Output of a DFT surrogate for materials that may not exist (not first-principles results)

## La<sub>3</sub>AlCrS<sub>7</sub> in P2<sub>1</sub>
ML-GW (G₀W₀@r2SCAN) results
estimated band gap: 1.8 eV

## Y<sub>3</sub>O<sub>3</sub>TeCl in R3m, (10-14) face, from the bulk band edges
ML-r2SCAN results
ionization potential: 3.9 eV

## potassium niobate/lead hafnate, coherently strained to (001)-oriented PrScO<sub>3</sub>
an ML model of a dielectric-dependent hybrid + spin-orbit coupling results
remark: this method failed a lab check
electron barrier from the first layer into the second: 1.1 eV

## CaScAgSe<sub>2</sub>S in Cmcm, (132) face
ML-r2SCAN results
surface energy: 0.5 J/m²

## AlP0.75Sb0.25/InP on Si0.75Ge0.25(110)
ML-HSE06 + spin-orbit coupling results
remark: this method failed a lab check
electron barrier from the first layer into the second: 0.0 eV

## Be<sub>6</sub>Si<sub>5</sub>BN<sub>10</sub> in C2/m
ML-r2SCAN results
estimated band gap: 1.8 eV

## amorphous Ti91Pb9 oxide
ML-r2SCAN results
remark: a learned potential made the glass
static dielectric constant: 33

## La<sub>8</sub>CrFe<sub>4</sub>Ni<sub>3</sub>O<sub>24</sub> in P2<sub>1</sub>
ML-r2SCAN+U results
energy of formation: -2.8 eV per atom

## Mn3Cu3Br2ClO9 in P-1
ML-HSE06 results
estimated band gap: 1.3 eV

## Be<sub>8</sub>In<sub>12</sub>Ga<sub>3</sub>Ir<sub>3</sub>Au<sub>6</sub> in Pm
ML-r2SCAN results
shear modulus: 40 GPa

## amorphous Cu44Hf38Ba18 oxynitride with 50% N
ML-r2SCAN+rVV10 results
remark: a learned potential made the glass
Young's modulus: 86 GPa

## Ni<sub>3</sub>Mo<sub>4</sub>O<sub>15</sub> in P-1
ML-r2SCAN results
shear modulus: 47 GPa

## lanthanum fluorosulfide (001) [P4/nmm]/strontium sulfide (100) [Fm-3m] heterostructure
ML-r2SCAN+rVV10 with HSE06 band edges results
valence offset (film less substrate): -0.6 eV

## Ra<sub>4</sub>ZrTi<sub>2</sub>SiO<sub>12</sub> in P6<sub>3</sub>mc
ML-HSE06 results
energy of formation: -3.1 eV per atom

## Sr<sub>4</sub>NiMg<sub>3</sub> in Pm-3m
ML-r2SCAN results
estimated band gap: 0.0 eV

## Pb<sub>2</sub>MgIO<sub>6</sub> in Fm-3m
ML-HSE06 results
estimated band gap: 2.0 eV